Estimates for ideal, clean interfaces

Pnma MgB4(101)/F-43m GaN(100) stack; ML-predicted r²SCAN+rVV10; work of interfacial separation 4.14 J/m²
I4_1/amd YSi2(101)/I4/mmm HfH2(112) stack; ML-predicted r²SCAN+rVV10; work of interfacial separation 2.03 J/m²
Pm-3m CoGa(110)/Fm-3m Ni(100) stack; ML-predicted r²SCAN+rVV10; work of interfacial separation 3.99 J/m²
Pm-3m TmIn3(111)/P2_13 RhSi(111) stack; ML-predicted r²SCAN+rVV10; work of interfacial separation 3 J/m²
Ca(111)/NaCl(110) interface; ML-predicted r²SCAN+rVV10 (remark: this method failed a lab check: a work of adhesion's change between two substrates); work of separation (WoS) 0.51 J/m²
Pnma MoO3(100)/I4/mmm KrF2(101) stack; ML-predicted r²SCAN+rVV10; work of interfacial separation 0.14 J/m²
Pm-3m KMnF3(100)/Pnnm CaCl2(010) stack; ML-predicted r²SCAN+rVV10; work of interfacial separation 0.64 J/m²
P42/mnm IrO2(100) on Pnma SrCaGe(100); ML-predicted r²SCAN+rVV10 (remark: this method failed a lab check: work of separation); work of interfacial separation 2.83 J/m²
P-3m1 ZrS2(0001)/I-42d AgGaTe2(101) stack; ML-predicted r²SCAN+rVV10; work of interfacial separation 0.22 J/m²
Pm-3m TiIr3(110)/Fm-3m Co(100) stack; ML-predicted r²SCAN+rVV10; work of interfacial separation 4.34 J/m²
Fm-3m Ca(100) on P-6m2 ZrTe(10-10); ML-predicted r²SCAN+rVV10; work of interfacial separation 1.46 J/m²
Pnma NiSi(001)/P-6m2 ZrTe(11-20) stack; ML-predicted r²SCAN+rVV10; work of interfacial separation 1.94 J/m²
I4/mcm Cr5B3(001) on P4/mmm FePt(001); ML-predicted r²SCAN+rVV10; work of interfacial separation 6.59 J/m²
Fm-3m Ni(100)/P-3m1 PtS2(0001) stack; ML-predicted r²SCAN+rVV10 (remark: this method failed a lab check: work of separation); work of interfacial separation 2.32 J/m²
Pm-3m ScPt(110)/P-3m1 CaMg2Sb2(0001) stack; ML-predicted r²SCAN+rVV10 (remark: this method failed a lab check: work of separation); work of interfacial separation 1.37 J/m²
Cmcm TiSi2(010)/Ibam Ba2ZnBi2(010) stack; ML-predicted r²SCAN+rVV10 (remark: this method failed a lab check: work of separation); work of interfacial separation 1.1 J/m²